ML-r2SCAN+rVV10 gives CuZn(110)/matlockite-structured LaOBr(001) (remark: this method failed a lab check) a work of separation of 0.27 J/m².

ML-DFT-r2SCAN predicts that PtZnMn2 (space group #123) has a formation energy of -0.47 eV/atom.